Machine-learning estimates, not calculations

ML-predicted r2SCAN+rVV10 gives Pt(001) in contact with NaF(110) (remark: this method failed a lab check: a work of adhesion's change between two substrates) an ideal work of separation of 0.7 J m-2.